Provenance: each value below was estimated by a machine-learned model emulating the named method, and none was calculated or measured. Some random noise has been added.

What does surrogate r2SCAN give for the segregation energy (minimum dopant energy over interface sites minus its energy within the semiconductor) of vanadium at an interstitial site located at the Ge(110)/Na boundary (remark: an idealized interface)? -2.2 eV.
With exchange and correlation described by surrogate r2SCAN, the best-site segregation energy for the Ti2AlC/SiGe(001) heterointerface hosting N at an interstitial site (remark: an idealized interface) is -3.2 eV.
The entry for the W/Si(001) interface with the W interstitial (remark: an idealized interface) records the surrogate r2SCAN segregation energy (best interface site versus semiconductor bulk, negative values favour pile-up) as -2.7 eV.
If surrogate r2SCAN is used for the Mo_i defect at the plane of contact between TaGe2 and Si(110) (remark: an idealized interface), the resulting dopant segregation energy (best interface site relative to the semiconductor interior, negative if the interface is preferred) is about -2.8 eV.
Surrogate r2SCAN puts the segregation energy per dopant atom for As at a site normally held by Si at the interface of WGe2 on Si(110) (remark: an idealized interface) at -0.9 eV.
Property: bulk-to-interface segregation energy; system: the Mo interstitial located at the Si(110)/Os boundary (remark: an idealized interface); surrogate r2SCAN value: -2.25 eV.
For one vanadium atom in an interstitial position at the boundary between Si(001) and a film of V3Ir (relaxed from COD 1523683) (remark: an idealized interface), the bulk-to-interface transfer energy (dopant energy at the best interface site minus that in the semiconductor) expected from surrogate r2SCAN is -2.5 eV.
For a single Ni interstitial sitting between the Zr2Si film and the SiGe(110) surface (remark: an idealized interface), the surrogate r2SCAN segregation energy (minimum dopant energy over interface sites minus its energy within the semiconductor) is -1.5 eV.
According to surrogate r2SCAN, the solute segregation energy (energy with the dopant at its preferred interface site less that with it in the semiconductor) for a single Se atom replacing Si in the interfacial region of Ti2Cu3/Si(001) (remark: an idealized interface) equals -2.43 eV.
If surrogate r2SCAN is used for an extra Ag atom between lattice sites at the boundary between SiGe(110) and a film of ScSi (CrB type) (remark: an idealized interface), the resulting best-site segregation energy is about -2.1 eV.
For an extra Cu atom between lattice sites at the junction of amorphous SrO and SiGe(001) (remark: an idealized interface; a learned potential made the glass), the dopant segregation energy expected from surrogate r2SCAN is about -0.55 eV.
Turning to the Mn_i defect sitting between the Sc film and the Ge(111) surface (remark: an idealized interface), the surrogate r2SCAN interfacial segregation energy (energy at the preferred interface site, taking the semiconductor interior as zero) amounts to -2.5 eV.
For reference, the surrogate r2SCAN segregation energy per dopant atom for the Cl_i defect in the interfacial region of Gd3Si5/SiGe(001) (remark: an idealized interface) is -5.0 eV.
Property: solute segregation energy (energy with the dopant at its preferred interface site less that with it in the semiconductor); system: one Cl atom in an interstitial position at an interface site in the Mo3Si/Si(111) stack (remark: an idealized interface); surrogate r2SCAN value: -0.7 eV.
Entry for Sc at an interstitial site at the buried interface of V-covered Ge(001) (remark: an idealized interface): surrogate r2SCAN solute segregation energy (energy with the dopant at its preferred interface site less that with it in the semiconductor) = -2.1 eV.
The surrogate r2SCAN number for the segregation energy (energy change on moving the dopant from inside the semiconductor to its most stable interface site) of the Y2In (relaxed from COD 1539401)/Si(111) heterointerface hosting Be substituting for Si (remark: an idealized interface) is -1.8 eV.
According to surrogate r2SCAN, the segregation energy (energy change on moving the dopant from inside the semiconductor to its most stable interface site) for Li (bcc) on Ge(111) with a substitutional As atom at the interface (remark: an idealized interface) equals -1.20 eV.
